Surrogate-model predictions

Sc(0001) bonded to B-terminated Mo2B(001); ML-r²SCAN+rVV10 (remark: this method has passed no lab check, and failed one on pairs that react); ideal work of separation: 4.2 J/m^2
P42/mnm MoO2(101) on I4/mmm RbAgO(110); ML-r²SCAN+rVV10 (remark: this method failed a lab check: work of separation); ideal work of separation: 1.2 J/m^2
film of ZrSi(001) (Cmcm) on MgGeN2(010) (Pna21); ML-r²SCAN+rVV10 (remark: this method failed a lab check: work of separation); ideal work of separation: 2.1 J/m^2
film of RuO2(100) (P42/mnm) on TiSb2(110) (I4/mcm); ML-r²SCAN+rVV10; ideal work of separation: 3.3 J/m^2
Pm-3m SrTl(110) on P4/mcc TaTe4(100); ML-r²SCAN+rVV10; ideal work of separation: 1.1 J/m^2
film of LaRh2(111) (Fd-3m) on KAs(001) (P212121); ML-r²SCAN+rVV10 (remark: this method failed a lab check: work of separation); ideal work of separation: 1.1 J/m^2
film of Ni2B(110) (I4/mcm) on W(110) (Im-3m); ML-r²SCAN+rVV10; ideal work of separation: 5.2 J/m^2
film of MgO(100) (Fm-3m) on GeS(100) (Pnma); ML-r²SCAN+rVV10; ideal work of separation: 0.4 J/m^2
I4/mcm Ta2Si(112) on P63/mmc MoSe2(0001); ML-r²SCAN+rVV10 (remark: this method failed a lab check: work of separation); ideal work of separation: 1.3 J/m^2
film of YAg(110) (Pm-3m) on NbRu(110) (P4/mmm); ML-r²SCAN+rVV10; ideal work of separation: 3.2 J/m^2
film of In(101) (I4/mmm) on Ca(111) (Fm-3m); ML-r²SCAN+rVV10; ideal work of separation: 1.6 J/m^2
film of Rb2TeCl6(111) (Fm-3m) on BN(0001) (P63/mmc); ML-r²SCAN+rVV10; ideal work of separation: 0.2 J/m^2